Surrogate-model predictions

[ML-r2SCAN+rVV10] film of tetragonal CdSnAs2 (100) on cubic GaSb (100): W_sep = 1.2 J/m2
[ML-r2SCAN+rVV10] film of rhombohedral Pt3Te4 (0001) on monoclinic Ni3Sn4 (20-1): W_sep = 1.1 J/m2
[ML-r2SCAN+rVV10] Fm-3m Rh(110) on I-42d SiO2(110) (remark: this method failed a lab check: work of separation): W_sep = 2 J/m2
[ML-r2SCAN+rVV10] I4/mmm ZrH2(101) on P21/c Ca3WO6(001) (remark: this method failed a lab check: work of separation): W_sep = 1.6 J/m2
[ML-r2SCAN+rVV10] R-3m Y2C(0001) on I4/m CsAgO(110) (remark: this method failed a lab check: work of separation): W_sep = 2.6 J/m2
[ML-r2SCAN+rVV10] film of bcc W (110) on cubic CdS (100) (remark: this method failed a lab check: work of separation): W_sep = 2.5 J/m2
[ML-r2SCAN+rVV10] film of L12 NbIr3 (110) on cubic Rb2S (110) (remark: this method failed a lab check: work of separation): W_sep = 1.5 J/m2
[ML-r2SCAN+rVV10] film of rhombohedral Ti5Al2C3 (0001) on trigonal SrSb2O6 (11-20) (remark: this method failed a lab check: work of separation): W_sep = 5.1 J/m2
[ML-r2SCAN+rVV10] film of hexagonal BaAg5 (10-10) on α-Ga (111): W_sep = 1.7 J/m2
[ML-r2SCAN+rVV10] film of cubic LaSn3 (110) on body-centered tetragonal In (001): W_sep = 1.2 J/m2
[ML-r2SCAN+rVV10] film of tetragonal WB (112) on tetragonal W2B (101): W_sep = 5.5 J/m2
[ML-r2SCAN+rVV10] film of orthorhombic Fe3C (010) on fcc Pt (110): W_sep = 5.2 J/m2
[ML-r2SCAN+rVV10] film of cubic ZnSe (110) on orthorhombic P (010): W_sep = 0.2 J/m2
[ML-r2SCAN+rVV10] Im-3m Fe(111) on R-3c Al2O3(0001) (remark: this method failed a lab check: work of separation): W_sep = 1.6 J/m2
[ML-r2SCAN+rVV10] Fm-3m Rh2P(111) on P63/mmc Zr(10-11): W_sep = 3.9 J/m2
[ML-r2SCAN+rVV10] Fm-3m PbTe(111) on Fm-3m Li2S(111): W_sep = 0.3 J/m2
[ML-r2SCAN+rVV10] film of cubic HfRu (111) on tetragonal Sm2O2Te (101) (remark: this method failed a lab check: work of separation): W_sep = 2 J/m2
[ML-r2SCAN+rVV10] film of fcc Cu (100) on tetragonal MnPd (001): W_sep = 3 J/m2
[ML-r2SCAN+rVV10] film of cubic LaCd (110) on B2 ErMg (110): W_sep = 2.1 J/m2
[ML-r2SCAN+rVV10] film of cubic Na2Se (110) on trigonal SnS2 (0001): W_sep = 0.3 J/m2
[ML-r2SCAN+rVV10] film of hexagonal Zn (0001) on cubic YPt3 (111): W_sep = 2.5 J/m2
[ML-r2SCAN+rVV10] film of trigonal Sb2Te (0001) on hexagonal YGa2 (11-20): W_sep = 1 J/m2
[ML-r2SCAN+rVV10] Pt (111) deposited on HfN (001) (remark: this method has passed no lab check, and failed one on pairs that react): W_sep = 4.5 J/m2
[ML-r2SCAN+rVV10] I41/amd Mo2N(001) on Pnma PdGe(101): W_sep = 2.8 J/m2
[ML-r2SCAN+rVV10] film of CrB-type NiB (010) on trigonal BaSb2O6 (10-12) (remark: this method failed a lab check: work of separation): W_sep = 1.2 J/m2
[ML-r2SCAN+rVV10] film of hexagonal Zn (0001) on trigonal SrSb2O6 (10-11) (remark: this method failed a lab check: work of separation): W_sep = 0.9 J/m2
[ML-r2SCAN+rVV10] film of cubic RhSi (111) on cubic LaH2 (111): W_sep = 3.1 J/m2
[ML-r2SCAN+rVV10] P63/mmc MoTe2(0001) on Pnma TlF3(010): W_sep = 0.6 J/m2
[ML-r2SCAN+rVV10] film of cubic LaPt2 (110) on cubic Ar (111) (remark: this method failed a lab check: work of separation): W_sep = 0.2 J/m2
[ML-r2SCAN+rVV10] film of cubic Fe (100) on cubic LiBr (110) (remark: this method failed a lab check: work of separation): W_sep = 0.5 J/m2
[ML-r2SCAN+rVV10] film of cuprite Cu2O (110) on orthorhombic SiSe2 (010): W_sep = 0.7 J/m2
[ML-r2SCAN+rVV10] P4/nmm Bi2OS2(001) on Immm LiC(112): W_sep = 0.6 J/m2